Estimated by a model fitted to DFT

formula	theory	remark	work of separation [J/m²]
P42/mnm MgH2(100) on R3m GeTe(11-20)	ML-estimated r²SCAN+rVV10	-	0.68
hexagonal Ta₄AlC₃(0001) deposited on monoclinic As₂Te₃(100)	ML-estimated r²SCAN+rVV10	this method failed a lab check: work of separation	2.82
interface between Sr(001) and TiAl-terminated Ti₃AlN(001) (antiperovskite type)	ML-estimated r²SCAN+rVV10	this method has passed no lab check, and failed one on pairs that react	1.2
P4/mmm CoPt(101) on P-31m Ta2N(11-2-1)	ML-estimated r²SCAN+rVV10	-	4.25
Pnma Ru4Si3(001) on P4/mmm MnPt(001)	ML-estimated r²SCAN+rVV10	-	3.86
R-3m KDyS2(10-14) on Cmc21 BaMgF4(010)	ML-estimated r²SCAN+rVV10	-	0.74
tetragonal Nb₃Si(100) deposited on cubic HoMg(100)	ML-estimated r²SCAN+rVV10	-	3.15
interface between Cu₃Au(111) and MoB₂(01−12) (rhombohedral MoB₂ type)	ML-estimated r²SCAN+rVV10	this method has passed no lab check, and failed one on pairs that react	3.15